O₆Ta₃Ti [R-3], O vacancy (VO) | ML-DD-RSH-CAM (remark: further charges may be stable) | transition level above valence band (+1/0) 0.48 eV